Estimates, from a fitted model

Columns: ML-estimated dielectric constant; ML-estimated band gap [electron volts]; ML-estimated volume per atom [Å^3]; ML-estimated bulk modulus [GPa]
AlBa2Br4Cl3 is 7.5 5.9 31.7 20.7
Ta3Mg3YO12 is 19.6 4.7 11.51 163
MgSrSi2O6 is 7.8 7.6 11.64 104
Gd3Sc3Sn2O11 is 23.1 3.6 13.75 135
Ca0.89Sr0.11MnO3 is 38.8 1.5 10.51 179
triclinic Cd2SrGe3O9 [P-1] is 9.9 3.9 13.56 97
Co1.8Fe0.088Zn0.132GeO4 is 10.8 3.2 10.65 176
Ta2Na2SrO7 is 38.5 3.8 13.15 114
CdAlSiO5H is 8.5 5.4 10.06 121
S6Br2O11 is 5.4 3.6 18.36 10.7
AgTa0.7Nb0.3O3 is 360 2.9 12.21 159
Nb2MgCu3O9 is 14.3 2.4 11.50 106
LiMn0.95Nb0.05O5P is 10.4 2.0 10.57 91
orthorhombic CoGdSe3 [Pnma] is 21.3 0.46 20.7 70
SnGeO3 is 10.3 2.8 15.04 28.1
Ba2Cd0.97Zn0.03WO6 is 26.2 3.6 14.47 127
Y2Si0.92Ce1.08O7 [Fd-3m] is 14.9 3.2 13.20 156
AlSmV2O8 is 11.2 3.2 12.84 115
MnDy2CoO6 is 16.4 1.4 11.04 183
orthorhombic CsNdO7V2 [Ima2] is 11.7 3.0 17.11 48.2
TaGd5PNO15 is 14.9 4.4 12.91 128
SrZrGe3O9 is 9.9 5.2 14.39 103
Mg2SrAs2 is 12.9 1.7 25.0 48.6